Crystal  Space group  Functional  Result
CeU3In3FeCl24  Ima2  ML-HSE06  optical permittivity ε_opt 3.3
Pb5V3O12Cl  P21/m  ML-r2SCAN  high-frequency dielectric constant ε∞ (r2SCAN) 4.8
YIn(BO3)2  R-3  ML-r2SCAN  optical permittivity ε_opt 3.3
YTc3SeCl3F10  R3m  ML-r2SCAN and r2SCAN+rVV10  optical permittivity ε_opt 3.5